1. Mg2SiS4 [Cmmm], neutral S vacancy, S-rich: ML-DFT (r2SCAN) defect formation energy 3.16 eV
2. orthorhombic monostrontium ruthenate, neutral point defect V<sub>O</sub>, O-rich: ML-DFT (PBEsol) defect formation energy 3.74 eV
3. ZnHo<sub>3</sub>ON<sub>3</sub> [P1], neutral point defect V<sub>N</sub>, N-rich: ML-DFT (r2SCAN) defect formation energy 2.80 eV
4. SeAs<sub>2</sub> [Pbam], neutral point defect V<sub>As</sub>, As-rich: ML-r2SCAN+rVV10 defect formation energy 1.12 eV